Estimates, from a fitted model

Columns: ML-estimated average volume per atom [Å³]; ML-estimated highest optical mode frequency [cm^-1]; ML-estimated formation enthalpy [eV/at.]; ML-estimated thermal conductivity κ [W/mK]; ML-estimated modulus of compression [GPa]
Mg$_{26}$H$_{23}$N$_5$S$_2$ | 11.61, 1300, -0.50, 4.8, 59
H16Sb3N4Br19 | 20.9, 2100, -0.46, 0.62, 10.7
CsZn₂GaO₄ | 15.27, 730, -1.96, 3.5, 91
Mg3Cu3Si2Ge5 | 17.03, 340, -0.12, 24, 79
KLa(TeO$_3$)$_2$ | 17.49, 750, -2.05, 1.3, 38.1
C$_4$Cu$_3$Fe$_2$H$_{12}$O$_{10}$W$_2$ | 10.19, 2600, -0.83, 2.1, 56
RbEuCdSe$_3$ | 30.2, 210, -1.45, 1.2, 28.4
YSBr | 28.7, 310, -2.33, 2.8, 24.6
Ni0.7Pd0.3 | 12.22, 280, -0.03, 110, 183
Ga$_3$Os$_2$PdSe$_{10}$Cl$_7$ | 25.6, 410, -0.65, 1.4, 21.0
ErOsPb | 21.4, 210, -0.32, 7.6, 118
RbAuN$_4$O$_{12}$ | 14.38, 1600, -0.43, 1.4, 14.5
TaTeH$_6$Hf$_2$Br$_5$ | 20.6, 1700, -0.85, 1.3, 17.1
Sr1.61Eu0.39GeSe4 | 28.0, 290, -1.50, 0.73, 38.4
Ba4GaN3S | 24.5, 630, -1.10, 1.1, 48.6
Pd$_2$GeAu | 15.19, 210, -0.35, 18, 156
Sm$_2$H$_2$C | 15.21, 1300, -0.63, 3.7, 83
Rb$_3$Mo$_2$IO$_7$ | 21.5, 960, -2.09, 1.2, 22.8
Ga$_2$CuH$_4$O$_2$F$_8$ (C2/c) | 10.07, 2000, -2.13, 2.6, 43.5
NaAg$_2$P$_2$ | 19.31, 410, -0.22, 18, 56
H6NdF6N2IO2 | 12.16, 2900, -1.59, 0.9, 23.0
DyGa$_5$Co | 17.19, 270, -0.45, 37, 95
AlSC$_6$Cl$_2$O$_3$ | 18.59, 2100, -0.59, 2.8, 12.3
ZnAl$_2$(WO$_3$)$_4$ | 10.61, 880, -2.34, 5.1, 203
Eu$_3$Ge$_2$As$_4$ | 25.7, 250, -0.94, 1.9, 47.5
Ni2Te5O12 | 14.23, 800, -1.16, 2.0, 52
F$_{23}$Hf$_4$Na$_2$Tl$_3$ | 15.44, 620, -3.40, 0.8, 36.2
Ti3GeN | 13.47, 590, -1.20, 16, 176
Sb$_2$BS$_2$ | 23.3, 780, -0.24, 2.6, 25.0
HfPbN$_2$O$_8$ | 13.20, 1300, -1.19, 1.2, 50.0
Al2B3LiO8 | 9.21, 1400, -2.97, 4.7, 124
NaP2O6 | 12.84, 1300, -2.42, 2.7, 36.4